Neural-network predictions for real and hypothetical materials (not calculations).

## Sc0.69Si0.31O1.05N0.41 glass
ML-r²SCAN results
remark: a learned potential made the glass
energy of formation: -2.8 eV atom⁻¹

## Ca2CuIn (Cmcm), Cu migration by the vacancy mechanism, path: the easiest
ML-r2SCAN on a learned potential's paths results
migration energy: 0.8 eV

## Ra(OH)Cl·2H2O (P4/nmm)
ML-HSE06 results
predicted E_g: 6.5 eV

## Pt2LaSi(010) (Pnma)
ML-r²SCAN results
E_ads of OOH (r2SCAN): 1.8 eV

## Mg4P6N12S (I4/m), at 300 kelvin
ML-r²SCAN results
lattice thermal conductivity κ_l in the absence of isotopic disorder: 27 W/(m·K)

## Cd2GeP4 (Pnma), Se-on-P substitution
ML-r2SCAN+rVV10 with HSE06 band edges results
remark: further charges may be stable
E(0/1-) - E_VBM: 1.2 eV

## GaAlSe3 (Cc), (31-1) surface, from the bulk band edges
ML-HSE06 results
ionisation energy: 6.3 eV

## Mn3CoLiO8 (Cm)
ML-r2SCAN+U results
electron band mass: 2.3 m_0

## PdCoO2 contact on BeTe(110)
ML-r²SCAN results
specific interfacial energy: -2.7 J m-2

## La2O3–HfO2–Bi2O3 glass (35.5 mol% La2O3, 58.2 mol% HfO2, 6.4 mol% Bi2O3)
ML-r²SCAN results
remark: a learned potential made the glass
static dielectric constant: 23

## Y3BaKTe4F2 (Pnma)
ML-r²SCAN results
predicted E_g: 0.0 eV

## Ba3MgAlCO2N (R3m)
ML-HSE06 results
predicted E_g: 1.3 eV

## AlInNa2S4(11-1) (P2/m)
ML-r²SCAN results
ionisation energy: 5.6 eV

## Zr11Lu12PO41N (Cm)
ML-r²SCAN results
bulk modulus K: 162 GPa

## InRbC9Te2(001) (C2/m)
ML-r2SCAN+rVV10 results
E_vac − E_F: 3.7 eV

## ZnSrGe2(100) (P21/m)
ML-r²SCAN results
E_vac − E_F: 3.2 eV